## monoclinic As2 Co1 O10 W2 (No. 14), calculated at 300 K
ML-r²SCAN+U results
κ_L,c: 3.12 W m-1 K-1

## orthorhombic Au5 Bi1 Pd2 (No. 55)
ML-r²SCAN results
CIE L*: 81.5

## monoclinic Cd1 Ge1 Li2 O13 Y6 (No. 7)
ML-r²SCAN shifted to the HSE06 gap results
long-wavelength Δn: 0.0235

## Sc2CuRhIn4 (Amm2)
ML-r²SCAN results
unscreened Drude plasma energy: 3.57 eV